Surrogate-model predictions

Within estimated r²SCAN+rVV10, the hexagonal Mg (0001)/tetragonal CuAu (110) interface is found to have a separation work of 2.6 J/m².

the hexagonal Hf (101̄0)/tetragonal SrGa₄ (103) interface was studied in estimated r²SCAN+rVV10, where its separation work equals 2.5 J/m².

the hexagonal ZrNi₃ (0001)/cubic K₂Pt (111) interface was studied in estimated r²SCAN+rVV10 (remark: this method failed a lab check: work of separation), where its separation work equals 1.7 J/m².

the rhombohedral RbTbSe₂ (112̄0)/tetragonal LaOF (001) interface was studied in estimated r²SCAN+rVV10, where its separation work equals 1 J/m².

Within estimated r²SCAN+rVV10, the cubic HfN (100)/cubic BaTe (100) interface (remark: this method failed a lab check: work of separation) is found to have a separation work of 0.7 J/m².

the hexagonal WC (101̄0)/cubic CuCl (110) interface was studied in estimated r²SCAN+rVV10 (remark: this method failed a lab check: work of separation), where its separation work equals 1.3 J/m².

Within estimated r²SCAN+rVV10, the tetragonal Nb₄O₅ (101)/cubic NbO (100) interface is found to have a separation work of 2.9 J/m².

Within estimated r²SCAN+rVV10, the cubic HfC (100)/cubic ThTe (111) interface is found to have a separation work of 1.8 J/m².

P4/mmm MnPt(001) on Pm-3m NdCd(110) was studied in estimated r²SCAN+rVV10, where its separation work equals 2.6 J/m².

Pm-3n V3Si(100) on Pm-3m Ti3InN(100) was studied in estimated r²SCAN+rVV10, where its separation work equals 3.7 J/m².

Within estimated r²SCAN+rVV10, P6/mmm ScB2(0001) on R-3m GaGeTe(0001) (remark: this method failed a lab check: work of separation) is found to have a separation work of 1.2 J/m².

the tetragonal ZnGeP₂ (110)/orthorhombic NaMgF₃ (001) interface was studied in estimated r²SCAN+rVV10, where its separation work equals 0.7 J/m².